magnesium hexafluoroarsenate (Mg(AsF6)2) [P4_12_12] | ML-r2SCAN+U and HSE06 | εs 4.03
CaSnH6 [R-3] | ML-DFT-r2SCAN | εs 10.4
CoSr2O3Br [P2_1/m] | ML-r2SCAN+U and HSE06 | εs 15.1
dilithium selenide (Li2Se) [I4/mmm] | ML-DFT-HSE06 | εs 9.8